Output of a DFT surrogate for real and hypothetical materials

formula  space group  case  theory  remark  (+1/0) charge transition level above the VBM [eV]
Ga2SiS  I-42d, tetragonal  Si self-interstitial  ML-HSE06  further charges may be stable  1.00